Source of all values: a machine-learned model estimating the named method's output, not calculations or measurements. Some random noise has been added.

Based on estimated HSE06, the defect-pair binding energy for the nearest-neighbour configuration of one Co atom in place of a host Cd atom and a single O atom replacing Te in CdTe (F-43m) (remark: all defects neutral) is estimated at about 0.51 eV.
The value we adopt for the estimated r2SCAN segregation energy (minimum dopant energy over interface sites minus its energy within the semiconductor) of an interstitial Ta atom at the plane of contact between Pt2Sn3 and Si(001) (remark: an idealized interface) is -2.7 eV.
For reference, the estimated HSE06 complex binding energy (sum of the two neutral formation energies minus that of the neutral pair) for S substituting for Se paired with a single Cl atom replacing Se at nearest-neighbour distance in monolayer WSe2 is about 0.31 eV.
What does estimated r2SCAN+rVV10 give for the work of adhesion (energy per area to part the interface into relaxed surfaces, leaving the impurity where the energy is lower) of the Re(0001)/TaN-ended TaN(11-21) (ε-TaN structure) boundary decorated with 12.4 S atoms per square nanometre (remark: this method has passed no lab check, and failed one on pairs that react)? 2.1 J/m2.
For the pair binding energy (neutral charge states, negative if unbound) for an extra F atom between lattice sites captured by a vacancy left by a missing Ge atom in SiGe, the estimated HSE06 value is 2.49 eV.
What does estimated HSE06 give for the binding energy (neutral pair relative to its separate neutral parts, positive if bound) of polar orthorhombic HfO2 containing Nb at an interstitial site and an interstitial W atom as nearest neighbours? 1.43 eV.
Estimated HSE06 puts the neutral complex binding energy for Na substituting for Ga directly beside As at a site normally held by Sb in zinc-blende GaSb at 0.43 eV.
As for substitutional Sb on the O site as a nearest neighbour of Se on the O sublattice in SnO2 (P42/mnm), the neutral-state binding energy with estimated HSE06 comes out at 0.2 eV.
At the estimated HSE06 level, the pair dissociation energy (energy needed to split the neutral pair into isolated neutral defects) for Se on the S sublattice in the first coordination shell of one vanadium atom adsorbed on the sheet in monolayer MoS2 is about 0.0 eV.
The estimated HSE06 value of the defect-pair binding energy (all species neutral, positive for attraction) for a defect pair in SiC (P63mc) with the Cu interstitial next to substitutional O on the C site is 1.0 eV.
Our estimated HSE06 estimate of the neutral-state binding energy for a single Sc atom replacing Si paired with the Cl interstitial at nearest-neighbour distance in Si (Fd-3m) is about 2.2 eV.
For reference, the estimated HSE06 binding energy (neutral pair relative to its separate neutral parts, positive if bound) for interstitial Mn directly beside Ba at a site normally held by Ge in SiGe, ordered as zinc blende (the real alloy is random) is 2.4 eV.
The estimated HSE06 interstitial-to-cluster binding energy for a vacancy whose nearest neighbours include four Te in silicon after capturing an interstitial Pt atom (remark: all defects neutral) is 0.75 eV.
Note on interstitial Mo attached to a vacancy with one C on neighbouring lattice sites in germanium (remark: all defects neutral): binding energy of the added interstitial with estimated HSE06 is 4.41 eV.
Applied to a single Pd interstitial at the Ge(111) face beneath a layer of WNi4 (remark: an idealized interface), estimated r2SCAN gives the energy of segregation (dopant at the optimal interface site minus dopant in the semiconductor) as -1.9 eV.
In the estimated r2SCAN description of Na(110) on ZrO2(101) (tetragonal zirconia structure) with 0.44 ML of C between them (remark: not checked against measurements), the relaxed work of separation (impurity left on the energetically preferred surface) is 0.46 J/m2.
Estimated HSE06 puts the pairwise binding energy for the Br_O substitutional defect immediately neighbouring one Au atom in an interstitial position in SnO (P4/nmm) (remark: all defects neutral) at 0.2 eV.
The value we adopt for the estimated HSE06 pair binding energy (neutral charge states, negative if unbound) of substitutional S on the O site and interstitial Hf side by side in α-quartz SiO2 is about 0.27 eV.
